ML-r2SCAN+rVV10 predicts that the (1 0 0) surface plane of orthorhombic BeMgTe2 (Pna21) has an ionization potential (IP) of 5.86 eV.

ML-r2SCAN predicts that the a-SiO2/a-HfO2 heterostructure with a ternary oxide interlayer of 75 cation% Li and 25 cation% V (remark: a learned potential made the glass; this method failed a lab check; the HfO2 is largely crystalline) has a threshold-voltage change (ΔV_TH) of -0.825 V.

ML-HSE06 + SOC predicts that an In0.1875Ga0.8125As0.125Sb0.875/GaAsSb (Sb content 37.5%) heterostructure on GaAs(001) (remark: this method failed a lab check) has a valence band step from GaAs0.625Sb0.375 to In0.1875Ga0.8125As0.125Sb0.875 of 0.58 eV.

ML-r2SCAN+U+rVV10 gives Be3FeCl8 (C2/m) a hole effective mass m_p* of 21.0 m0.

ML-r2SCAN with HSE06 band edges predicts that Ta2AlC on GaP(110) (remark: this method failed a lab check) has an electron Schottky barrier of 0.89 eV.

ML-r2SCAN+rVV10 gives monoclinic AgVP2O6 (P2/c) a shear modulus G of 39.2 GPa.

an ML model of a dielectric-dependent hybrid + SOC gives a β-Al1.25In0.25Ga0.5O3/β-(Al0.125Ga0.875)2O3 heterostructure on β-Ga2O3(001) (remark: this method failed a lab check) a conduction band step from β-Al1.25In0.25Ga0.5O3 to β-Al0.25Ga1.75O3 of -0.46 eV.

ML-r2SCAN gives Si3GePd3PtS4 (C2/m) a direction-averaged coefficient of linear thermal expansion (CLTE) at room temperature of 7.0 ppm/°C.

ML-r2SCAN gives the (112) surface of Sn3As2P (I4/mmm) an E_surf of 0.44 J/m2.

an ML model of a dielectric-dependent hybrid + SOC predicts that a β-AlGaO3/β-Al0.25In0.25Ga1.5O3 heterostructure on β-Al0.75Ga1.25O3(001) (remark: this method failed a lab check) has a conduction band step from β-AlGaO3 to β-Al0.25In0.25Ga1.5O3 of -1.00 eV.

ML-HSE06 predicts that antisite indium on the beryllium sublattice in monoclinic Be3In2P4 (C2/c) (remark: further charges may be stable) has a (+/0) level relative to the valence band maximum of 1.39 eV.

ML-r2SCAN+rVV10 gives bilayer ZrSe (remark: this method failed a lab check) a work of separation W_sep of 0.483 J/m2.

ML-r2SCAN gives the (1 0 3) surface plane of tetragonal Ni3Hf4Al (I4/mmm) a work function of 3.80 eV.

ML-r2SCAN gives AgSbPoO2F6 (P3m1) a formation energy per atom of -1.87 eV per atom.

ML-r2SCAN with HSE06 band edges predicts that LaC2 deposited on GaN(10-10) (remark: this method failed a lab check) has an electron Schottky barrier of 0.92 eV.

ML-r2SCAN with hybrid band edges predicts that Sc0.6B0.4O1.5/GaN (remark: a learned potential made the glass; this method failed a lab check) has a conduction-edge offset (Sc0.6B0.4O1.5 relative to GaN) of 2.66 eV.

ML-r2SCAN and HSE06 gives orthorhombic Sm2WO6 (P212121) an ε_∞ of 4.13.

ML-r2SCAN predicts that the (0001) surface plane of rhombohedral HfLiTc2 (R-3m) has a work function of 2.91 eV.

ML-r2SCAN predicts that a neutral vacant calcium site in orthorhombic Ca5Al2 (Ibam) (in the calcium-rich limit) has an energy of formation of 1.32 eV.

ML-r2SCAN gives Li6Fe2Co15B7Sb3 (P3m1) a shear modulus G of 73 GPa.

ML-HSE06 gives the (1 0 0) surface plane of orthorhombic dialuminum trisulfide (Imm2) (from the bulk band edges) an ionization potential (IP) of 6.83 eV.

ML-r2SCAN gives CaMn2Al2ZnCu (Cmcm) a plasma energy of 2.81 eV.

ML-r2SCAN gives orthorhombic LiYbH3 (Pnma) an effective mass of electrons of 0.80 m0.

ML-r2SCAN+rVV10 gives rhombohedral KZnNpTe3 (R3c) a hole effective mass m_p* of 0.79 m0.